57TeO2·43ZnO glass by ML-r2SCAN (remark: a learned potential made the glass) => low-frequency dielectric constant 16.7
33.3Al2O3·28SiO2·28WO3·10.7TiO2 glass by ML-r2SCAN (remark: a learned potential made the glass) => low-frequency dielectric constant 7.6
amorphous Ni73Ca27 oxynitride with 60% N by ML-r2SCAN (remark: a learned potential made the glass) => low-frequency dielectric constant 14.8
amorphous Ge35Si8Te57 by ML-r2SCAN (remark: a learned potential made the glass) => low-frequency dielectric constant 23.5
amorphous Al41Si39B20 oxynitride with 23% N by ML-r2SCAN (remark: a learned potential made the glass) => low-frequency dielectric constant 6.35
Zr0.44Ti0.34Si0.22O0.8N0.8 glass by ML-r2SCAN (remark: a learned potential made the glass) => low-frequency dielectric constant 25.1
40.8B2O3·59.2TiO2 glass by ML-r2SCAN (remark: a learned potential made the glass) => low-frequency dielectric constant 10.5
amorphous La92Nb8 oxide by ML-r2SCAN (remark: a learned potential made the glass) => low-frequency dielectric constant 26.8
(Ga2O3)0.58(In2O3)0.42 glass by ML-r2SCAN (remark: a learned potential made the glass) => low-frequency dielectric constant 13.5
amorphous Si77Al23 oxynitride with 70% N by ML-r2SCAN (remark: a learned potential made the glass) => low-frequency dielectric constant 8.1
49.3Ta2O5·50.7BaO glass by ML-r2SCAN (remark: a learned potential made the glass) => low-frequency dielectric constant 15.2
amorphous Sn67In16Si9Ga8 oxide by ML-r2SCAN (remark: a learned potential made the glass) => low-frequency dielectric constant 13.8
Sn19Sb29P24S28 glass by ML-r2SCAN (remark: a learned potential made the glass) => low-frequency dielectric constant 34.6
60In2O3·40GeO2 glass by ML-r2SCAN (remark: a learned potential made the glass) => low-frequency dielectric constant 14.4
55HfO2·25TiO2·20SiO2 glass by ML-r2SCAN (remark: a learned potential made the glass) => low-frequency dielectric constant 16.2
amorphous In53Al18Mg15Mo14 oxynitride with 18% N by ML-r2SCAN (remark: a learned potential made the glass) => low-frequency dielectric constant 16.0
Ni5Si76N7H12 glass (mass density 2.010 g cm⁻³) by ML-r2SCAN (remark: a learned potential made the glass) => low-frequency dielectric constant 13.8
Si29B28N24H19 glass (at.%, mass density 1.845 g cm⁻³) by ML-r2SCAN (remark: a learned potential made the glass) => low-frequency dielectric constant 8.2
Hf0.52Sr0.48O0.415N0.737 glass by ML-r2SCAN (remark: a learned potential made the glass) => low-frequency dielectric constant 17.1
73.5HfO2·18.4TiO2·8.1Ta2O5 glass by ML-r2SCAN (remark: a learned potential made the glass) => low-frequency dielectric constant 20.4
50.4In2O3·24.1SnO2·22.6ZnO·3HfO2 glass by ML-r2SCAN (remark: a learned potential made the glass) => low-frequency dielectric constant 15.9
25Al2O3·46.2GeO2·28.7ZrO2 glass by ML-r2SCAN (remark: a learned potential made the glass) => low-frequency dielectric constant 11.1
amorphous Si40Pt28N19Al13 oxynitride with 42% N by ML-r2SCAN (remark: a learned potential made the glass) => low-frequency dielectric constant 10.2
63.9SiO2·28.6Ta2O5·7.5La2O3 glass by ML-r2SCAN (remark: a learned potential made the glass) => low-frequency dielectric constant 10.2
amorphous Fe74Al17Mg5P4 oxide by ML-r2SCAN (remark: a learned potential made the glass) => low-frequency dielectric constant 12.7
83Sc2O3·17P2O5 glass by ML-r2SCAN (remark: a learned potential made the glass) => low-frequency dielectric constant 15.9
Ge16Se47S37 glass by ML-r2SCAN (remark: a learned potential made the glass) => low-frequency dielectric constant 6.43
amorphous Sb50Se25Y25 by ML-r2SCAN (remark: a learned potential made the glass) => low-frequency dielectric constant 29.4
69.9ZnO·20.8SnO2·9.3Ga2O3 glass by ML-r2SCAN (remark: a learned potential made the glass) => low-frequency dielectric constant 13.4
amorphous Hf29Nb28Ta25Al18 oxide by ML-r2SCAN (remark: a learned potential made the glass) => low-frequency dielectric constant 17.1
56SnO2·44SiO2 glass by ML-r2SCAN (remark: a learned potential made the glass) => low-frequency dielectric constant 8.9
63SiO2·37WO3 glass by ML-r2SCAN (remark: a learned potential made the glass) => low-frequency dielectric constant 5.75